Sr2Cu2Zn (C2/c) / ML-r2SCAN / width of hyperbolic range: 0.00 eV
orthorhombic ordered Mg<sub>0.5</sub>Zn<sub>0.5</sub>Np<sub>4</sub>C<sub>2</sub>S (Amm2) / ML-r2SCAN / width of hyperbolic range: 0.00 eV
hexagonal Ga7 Lu3 Mg1 N15 Rh28 Zr7 (P-6m2) / ML-r2SCAN / width of hyperbolic range: 0.00 eV
tetragonal Ag6 Al1 Mn1 (P4/mmm) / ML-r2SCAN / width of hyperbolic range: 0.00 eV
orthorhombic ordered Mg<sub>1.5</sub>Zn<sub>1.5</sub>Al<sub>4</sub> (Immm) / ML-r2SCAN / width of hyperbolic range: 0.00 eV
tetragonal Ag1 Si3 Sr2 Ti4 (P-4m2) / ML-r2SCAN / width of hyperbolic range: 0.00 eV
Mn3AlSn (P21/m) / ML-r2SCAN / width of hyperbolic range: 0.00 eV
orthorhombic Ba1 La2 P1 (Amm2) / ML-r2SCAN / width of hyperbolic range: 0.00 eV
Pt5Au4Zn2 (I-4m2) / ML-r2SCAN / width of hyperbolic range: 0.00 eV
orthorhombic As1 Se5 (Cmmm) / ML-r²SCAN+rVV10 / width of hyperbolic range: 0.32 eV
Zr2La2Pd3 (R-3m) / ML-r2SCAN / width of hyperbolic range: 0.00 eV
orthorhombic Cu1 Mg14 Ni1 (Amm2) / ML-r2SCAN / width of hyperbolic range: 0.00 eV
tetragonal Au2 Fe3 Pd24 Sn3 (P4/mmm) / ML-r2SCAN / width of hyperbolic range: 0.00 eV
tetragonal ordered LaIn<sub>0.5</sub>Ga<sub>0.5</sub> (P4/m) / ML-r2SCAN / width of hyperbolic range: 0.00 eV
monoclinic Ba5 Pd2 Pt5 Sc3 Zn5 (C2/m) / ML-r²SCAN+rVV10 / width of hyperbolic range: 0.00 eV
trigonal Hf7 S7 Se12 V1 (P3m1) / ML-r²SCAN+rVV10 / width of hyperbolic range: 0.00 eV
tetragonal Hf1 Si2 Zr2 (P4/mbm) / ML-r2SCAN / width of hyperbolic range: 0.00 eV
tetragonal As4 Au1 La2 Mg3 (P-4m2) / ML-r2SCAN / width of hyperbolic range: 0.40 eV
Pd8PtAs2 (C2/m) / ML-r2SCAN / width of hyperbolic range: 0.00 eV
monoclinic Ni1 S6 Ta2 (C2/m) / ML-r²SCAN+rVV10 / width of hyperbolic range: 0.21 eV
monoclinic Co1 Rh1 S4 (P2/m) / ML-r²SCAN+rVV10 / width of hyperbolic range: 0.00 eV
monoclinic C1 Ca2 Ru2 Si2 (C2/m) / ML-r2SCAN / width of hyperbolic range: 0.00 eV
orthorhombic Ag3 Pt2 (Pbcn) / ML-r2SCAN / width of hyperbolic range: 0.00 eV
orthorhombic Rh3 Sc2 Zn4 (Cmce) / ML-r2SCAN / width of hyperbolic range: 0.00 eV
orthorhombic Mg15 Ni6 Rh10 Ru5 Sn9 (Pmn2<sub>1</sub>) / ML-r2SCAN / width of hyperbolic range: 0.00 eV
monoclinic Ca2 Fe2 Ga3 (C2/m) / ML-r2SCAN / width of hyperbolic range: 0.00 eV
Ba3Y2Al4 (C2/m) / ML-r2SCAN / width of hyperbolic range: 0.00 eV
SrCaLa2Pd3 (P63mc) / ML-r2SCAN / width of hyperbolic range: 0.00 eV
Hf2TiCo3Si4 (I-4m2) / ML-r2SCAN / width of hyperbolic range: 0.00 eV
BeGa2Cu6Te8S15 (C2/m) / ML-r²SCAN+rVV10 / width of hyperbolic range: 0.03 eV
monoclinic Al1 Cu2 Hf1 La1 (C2/m) / ML-r2SCAN / width of hyperbolic range: 0.00 eV
tetragonal Al2 Mg1 Ni3 (P4/mmm) / ML-r2SCAN / width of hyperbolic range: 0.00 eV